Estimated by a model fitted to DFT

Q: What does ML-HSE give for the nitrogen-carbon pair (Nᵢ–Cᵢ) in ZB GaAs?
A: The binding energy (Cᵢ⁰ + Nᵢ⁺ -> (Cᵢ–Nᵢ)⁺, isolated defects minus complex) is 2.29 eV.

Task: estimate the ML-HSE result for an interstitial vanadium atom next to an interstitial manganese atom in monoclinic HfO₂.
Answer: binding energy (Fermi level in the middle of the gap, isolated defects minus complex) 0.19 eV